formula  space group  system  method  result
RhLiGe  No. 216  -  ML-DFT (r2SCAN)  T_lum (film thickness 10 nm) 35.0 %
Ni2TiSn4  R-3m  -  ML-DFT (r2SCAN)  imaginary dielectric function ε2 (interband only) at 1.25 eV 28.4
Mg5Ga5Tl2  No. 97  -  ML-DFT (r2SCAN)  universal anisotropic index 0.86
lanthanum vanadium trioxide  No. 14  -  ML-r2SCAN+U shifted to the HSE06 gap  refractive-index anisotropy at 589 nm 0.162
Zn4Be12TeSe15  Pmm2  -  ML-r2SCANh  V/N 18.6 A^3/atom
Zn3Te2P4  No. 142  calculated at 300 K  ML-DFT (r2SCAN)  κL along c 3.48 W/m·K
K2GeTeO6  R3  -  ML-r2SCAN shifted to the HSE06 gap  optical birefringence (λ → ∞) 0.042
Sr3Hf6Mg8Ta3Rh2  No. 6  -  ML-DFT (r2SCAN)  density of states at the Fermi level 0.68 per eV per atom
(010)-oriented Ag2AlAsS4 surface  No. 31  from the bulk band edges  ML-hybrid DFT (HSE06)  electron affinity 3.84 eV
MnCoBiO4  No. 1  calculated at 300 K  ML-DFT (r2SCAN)  median heat-carrier speed 2.37 km/s
BaCo2Ge2  No. 139  -  ML-DFT (r2SCAN)  zero-point vibrational energy (ZPVE) 29.7 meV per atom
Ba4Mg3Si4Ag2Po3Se13  C2/m  -  ML-hybrid DFT (HSE06)  n 2.52